At the ML-r2SCAN meta-GGA level, the (101) face of orthorhombic ScYZn4 in Immm shows a r²SCAN ΔE_ads(H) of -0.65 eV.
According to an ML model of the study of adsorption in HSE06 (starting from r2SCAN's structures), the (10-10) surface of Sc6NiGe2 in P-62m has an Ead of O using HSE06 of -3.83 eV.
According to ML-r2SCAN meta-GGA, the (0001) face of rhombohedral As3CaCu2Zr in R3m has a r²SCAN ΔE_ads(C) of 3.97 eV.
According to an ML model of the study of adsorption in HSE06 (starting from r2SCAN+rVV10's structures), the (1-11) surface of EuIn4GeCl16 in P1 has an adsorption energy E_ads of CO calculated with the HSE06 hybrid functional of -0.30 eV.
At the ML model of the study of adsorption in HSE06+D4 (starting from r2SCAN's structures) level, the (111) face of cubic AlGe3Ni2 in Pn-3m shows a HSE06+D4 adsorption energy of nitrogen of 0.71 eV.
At the ML-RPBE level, the (100) face of monoclinic SeTb5Te5 in C2/m shows an Ead of H using RPBE of 0.20 eV.
At the ML-RPBE level, the (001) surface of Cs2SnO3 in Cmcm shows an Ead of N using RPBE of 2.37 eV.
According to ML-r2SCAN meta-GGA, the (210) face of orthorhombic AsBiS3 in Pna2_1 has a r²SCAN ΔE_ads(O) of 1.25 eV.
At the ML model of the study of adsorption in HSE06+D4 (starting from r2SCAN+rVV10's structures) level, the (100) face of monoclinic AuBiS2 in C2/c shows a HSE06+D4 adsorption energy of hydrogen of 0.78 eV.
According to ML-RPBE, the (10-1) face of monoclinic AsGd12O28Ta3 in C2/c has a H2O adsorption energy (RPBE) of -0.82 eV.
According to ML-RPBE, the (111) face of cubic BCo6Nb2 in Fm-3m has an Ead of H using RPBE of -0.66 eV.
At the ML model of the study of adsorption in HSE06+D4 (starting from r2SCAN's structures) level, the (100) surface of AlTaVO6 in P42nm shows a HSE06+D4 adsorption energy of hydrogen of -0.72 eV.
According to an ML model of the study of adsorption in HSE06 (starting from r2SCAN+rVV10's structures), the (041) surface of ScZr3N5 in Pbam has an adsorption energy E_ads of CO calculated with the HSE06 hybrid functional of -1.33 eV.
At the ML model of the study of adsorption in HSE06 (starting from r2SCAN's structures) level, the (11-20) face of trigonal Au8CoCu6Hf in P3m1 shows an Ead of H using HSE06 of -0.36 eV.
According to ML-RPBE, the (103) face of orthorhombic NiRu6V5 in Immm has an Ead of H using RPBE of -0.69 eV.
At the ML model of the study of adsorption in HSE06+D4 (starting from r2SCAN's structures) level, the (110) face of orthorhombic Fe3O8S4Sb6 in Pmn2_1 shows a HSE06+D4 adsorption energy of hydrogen of -0.12 eV.
At the ML-RPBE level, the (001) surface of FeRuGaGe in P4/nmm shows an Ead of H using RPBE of -0.14 eV.
At the ML-r2SCAN meta-GGA level, the (111) face of orthorhombic CV2 in Pbcn shows a r²SCAN ΔE_ads(Cl) of -2.96 eV.
At the ML-r2SCAN meta-GGA level, the (001) surface of Mg8Bi8Pd7O in P2/m shows a r²SCAN adsorption energy of CO of -0.66 eV.
According to ML-r2SCAN meta-GGA, the (0001) face of hexagonal AlB2Nb3Ru3Tm in P-6m2 has a r²SCAN ΔE_ads(O) of -2.33 eV.
According to ML-RPBE, the (110) face of cubic FeGe in Pm-3m has an Ead of N using RPBE of 0.34 eV.
At the ML model of the study of adsorption in HSE06 (starting from r2SCAN's structures) level, the (10-14) face of rhombohedral Al2BaHfO6 in R-3 shows an adsorption energy E_ads of CO calculated with the HSE06 hybrid functional of -0.34 eV.
According to ML-BEEF-vdW, on RPBE's structures, the (100) face of tetragonal AsO4Pr in I4_1/amd has an E_ads(S) from BEEF-vdW of 1.47 eV.
According to an ML model of the study of adsorption in HSE06+D4 (starting from r2SCAN's structures), the (110) face of tetragonal Al5Y4Zr in P4/mmm has a HSE06+D4 adsorption energy of hydrogen of -1.11 eV.
At the ML-RPBE level, the (110) face of cubic LiPdSe in F-43m shows an Ead of H using RPBE of 0.01 eV.
According to ML-RPBE, the (110) face of tetragonal NbO4Te in P-42_1m has an Ead of H using RPBE of -0.04 eV.
At the ML-RPBE level, the (001) face of tetragonal EuFe2TaZn in I4mm shows an Ead of C using RPBE of 2.14 eV.
At the ML-r2SCAN meta-GGA level, the (103) face of tetragonal HfO16Zr7 in I-4m2 shows a r²SCAN ΔE_ads(O) of 2.13 eV.
At the ML-r2SCAN meta-GGA level, the (100) surface of Zr7GeN8 in Fm-3m shows a r²SCAN ΔE_ads(H) of -0.62 eV.
According to ML-r2SCAN meta-GGA, the (100) surface of HfC in Fm-3m has a r²SCAN ΔE_ads(H) of -0.54 eV.
According to ML-RPBE, the (110) face of monoclinic BaCuNSeSr in C2/m has an Ead of N using RPBE of 1.23 eV.
According to ML-RPBE, the (011) face of monoclinic FeP4V in P2/m has an Ead of N using RPBE of 0.41 eV.